# Values estimated by a neural network (not simulated directly)

Calculations on the Cl_{O} defect in barium dititanate in Pnma, #62 (in the growth environment that most promotes this defect) with ML-r²SCAN with HSE06 band edges (remark: further charges may be stable) yield a formation energy with Fermi level in mid gap of 0.11 eV.

With ML-r²SCAN+rVV10 with HSE06 band edges, we obtain for Ga2O3(0001) (corundum type) with a Ru(0001) overlayer an electron barrier of 1.79 eV.

With ML-r²SCAN+rVV10, we obtain for ZnCdHg4S6 in Pnma, #62 a formation energy of -0.38 eV per atom.

With ML-r2SCAN meta-GGA, we obtain for the (012) facet of Cu4Te3Se in Pmn2_1, #31 a surface energy of 0.32 J/m².

Calculations on the (001) facet of NdPS4 in I4_1/acd, #142 with ML-r²SCAN+rVV10 (remark: 4f levels left out) yield an ionization potential of 6.55 eV.

With ML-HSE06 with spin–orbit coupling, we obtain for the InAs/Mg0.3125Zn0.6875Te heterojunction on InP(001) (remark: this method failed a lab check) a hole barrier from the first layer into the second of 0.20 eV.

Calculations on antifluorite-type Na2O(111) with a Zn(0001) overlayer with ML-r²SCAN+rVV10 with HSE06 band edges yield an electron barrier of 1.70 eV.

With ML-r2SCAN meta-GGA, we obtain for a MnTi/a-ZrO2 gate stack, interfacial oxygen 2 nm⁻² (remark: a learned potential made the glass; this method failed a lab check) an effective work function of 3.72 eV.

Calculations on VNi2 in I4/mmm, #139 with ML-PBEsol with spin–orbit coupling yield a resistivity at 300 K of 18.2 μΩ cm.

Calculations on YScPt2Sb2 in Pm, #6 with ML-r2SCAN meta-GGA yield a shear modulus of 55 GPa.

Calculations on the (201) facet of Nb2WB2 in P4/mbm, #127 with ML-r2SCAN meta-GGA yield a work function of 4.47 eV.

Calculations on N on O's site in AlGeO3 in P-31m (in the growth that favours it most) with ML-r²SCAN with HSE06 band edges (remark: further charges may be stable) yield a formation energy with Fermi level in mid gap of 3.09 eV.

Calculations on Hg2RuPt4Au2Se9 in R3 with ML-r²SCAN+rVV10 yield a formation energy of -0.25 eV per atom.

With ML-HSE06 hybrid DFT, we obtain for Ca3ZnGe5O14 in P321 an electronic permittivity of 3.17.

Calculations on the (102) surface of RbNbAs2 in Pbca with ML-r2SCAN meta-GGA yield an ionization potential of 3.55 eV.

Calculations on BiCuO2F in P4mm, #99 with ML-r2SCAN meta-GGA yield a hole mass of 1.69 m_e.